ML-DFT (r2SCAN) predicts that In₂MgGeBr₂N₂ (P2/m) has a low-frequency dielectric constant of 20.8.